A fitted model's guesses for possibly hypothetical materials (not calculations):

With ML-r²SCAN with HSE06's shift, we obtain for amorphous Zr87S13 oxide (remark: a learned potential made the glass; this method failed a lab check) a n (λ = 633 nm) of 2.125.
Calculations on Li3Al5V4Cu2P6O30 in P-1 with ML-HSE06+D3 yield a predicted minimum direct band gap of 2.89 eV.